Surrogate-model predictions for possibly hypothetical materials

[ML-r²SCAN] LuMnGaGe in P6̄2m, No. 189: plasma frequency = 2.32 eV
[ML-r²SCAN] W5Sn3B in P63/mcm: resistivity at 300 K = 71 μΩ cm
[ML-r2SCAN with HSE06's shift] Ge₃₀Sb₂₅Te₂₆Se₁₉ glass (at.%) (remark: a learned potential made the glass; this method failed a lab check): estimated Tauc gap = 0.49 eV
[ML-r2SCAN+U] Cu₂VO₃(PO₄) in Cm, No. 8: mean electron mass = 8.5 electron masses
[ML-r²SCAN] AgAl3P2Se2 in P-4m2: hole mass = 1.08 m_e
[ML-r2SCANh] BiMgMnO₆ in P1̄, No. 2: electronic permittivity = 7.39
[ML-r2SCAN+U] Co3TaO6 in P-1: mean electron mass = 5.1 electron masses
[ML-r²SCAN] Ti₂Pd₃ on top of beryllium telluride (001): interface energy = 0.63 J/m²
[ML-r2SCAN, quasi-harmonic to first order] V6SbP in Pmna: mean linear thermal expansion at 300 K by r2SCAN = 8.1 10⁻⁶/K
[an ML model of the study of a defect (r2SCAN, against HSE06's band edges)] copper germanium sulfide in Cc, No. 9, Znᵢ (remark: further charges may be stable): defect's formation energy in mid-gap, under the growth that favours it = 2.72 eV
[ML-r2SCAN with HSE06 band edges] BaAu₂P₄ in Fddd, No. 70, C(P), at the chemical potential limit most favorable to the defect (remark: further charges may be stable): formation energy with Fermi level in mid gap = 2.05 eV
[ML-r²SCAN] (1 2 3) La₃Ag₆Cd₅ surface in Immm, No. 71: work function = 3.58 eV
[ML-r2SCAN+rVV10] sodium chloride (100) (Fm3̄m) on top of La₄Ti₃O₁₂ (0001) (R3̄) (remark: this method failed a lab check): work of separation = 0.64 J/m²
[ML-r2SCAN+rVV10] copper (100)/1L molybdenum disulfide junction: unrelaxed work of separation = 1.12 J/m²
[ML-HSE06 on a learned potential's paths] SrBi₂Zn₆ in P1̄, No. 2, Zn interstitial migration, path: the easiest: migration barrier = 0.25 eV
[ML-r²SCAN] BaTl₂VS₄ in I222, No. 23: bulk modulus = 29.3 GPa